Values estimated by a neural network for real and hypothetical materials (not calculations)

## monolayer InSe/Pb(111) interface
ML-r2SCAN+rVV10 results
unrelaxed work of separation W_sep: 0.35 J/m^2